According to ML-r2SCAN with HSE06 band edges, the TaSn2/AlP(110) contact (remark: this method failed a lab check) has an electron barrier of 0.84 eV.